Surrogate-model predictions

| compound | method | remark | work of separation [J/m²] |
|---|---|---|---|
| Pnma YAlO3(100) on I4/mmm CsAuCl3(112) | ML-predicted r²SCAN+rVV10 | - | 0.62 |
| lead selenide (100)/rubidium bromide (100) interface | ML-predicted r²SCAN+rVV10 | - | 0.24 |
| Co(0001) on VC(110) (rock salt structure) | ML-predicted r²SCAN+rVV10 | this method has passed no lab check, and failed one on pairs that react | 4.72 |
| IrGe(001)/magnesium fluoride (101) interface | ML-predicted r²SCAN+rVV10 | this method failed a lab check: work of separation | 0.44 |